A (2 1 2)-oriented surface of C15H11N3O6 (space group P-1, No. 2) was studied in ML-r2SCAN+U, where its height of occupied surface states above the valence-band maximum (VBM) equals 0.18 eV.
A (1 1 0)-oriented surface of scandium titanium vanadium oxide (ScTiVO4) (space group P4122, No. 91) was studied in ML-r2SCAN+U, where its height of occupied surface states above the valence-band maximum (VBM) equals 0.19 eV.
Within ML-r2SCAN+U, the (01-15) surface of SrNi2(AsO4)2 (space group R-3) is found to have a height of occupied surface states above the valence-band maximum (VBM) of 0.29 eV.
Within ML-r²SCAN, a (0 2 1)-oriented surface of Ba2MoO3F4 (space group Cc, No. 9) is found to have a height of occupied surface states above the valence-band maximum (VBM) of 0.45 eV.